ML estimates for possibly hypothetical materials.

formula & space group & functional & stiffness coefficient c$_{44}$ [GPa] \\
\hline
TiV$_{3}$Cr$_{2}$(AsO$_{4}$)$_{6}$ & P2$_{1}$/c & ML-r2SCAN+U & 53.9 \\
NpV$_{2}$FePRhO$_{11}$ & P$\bar{3}$1c & ML-r2SCAN+U & 82.6 \\
La$_{6}$PtZn$_{5}$ & Cmmm & ML-DFT-r2SCAN & 26.5 \\
AgCd$_{2}$AlTe$_{4}$ & I$\bar{4}$2m & ML-DFT-r2SCAN & 20.3 \\
AlIn$_{4}$Bi$_{3}$Pt$_{2}$Se$_{14}$ & P4/nnc & ML-r2SCAN+rVV10 & 16.0 \\
ScInAu & I4mm & ML-DFT-r2SCAN & 48.6 \\
ordered Ta$_{0.5}$Nb$_{0.5}$Os$_{4}$ & P4/m & ML-DFT-r2SCAN & 236.6 \\
Sr3Ca4MnFe7Au4 & Immm & ML-DFT-r2SCAN & 23.0 \\
ScAs$_{4}$ & C2/m & ML-DFT-r2SCAN & 34.8 \\
La₃BaInS₇ & P6₃ & ML-DFT-r2SCAN & 27.6 \\
YRh2 & P63/mmc & ML-DFT-r2SCAN & 46.8 \\
SrCr2Co2OsO16F2 & R-3 & ML-r2SCAN+U & 25.4 \\